# ML estimates for materials that may not exist (not first-principles results)

ML-r²SCAN + spin-orbit coupling predicts that Au₂Al₂Se₃S in C2, no. 5 has a linear-in-k valence-band spin-splitting parameter of 0.4181 eV Å.

ML-r²SCAN + spin-orbit coupling predicts that Ba₃B₂N₄ in C2/c, no. 15 has a linear-in-k valence-band spin-splitting parameter of 0.0000 eV Å.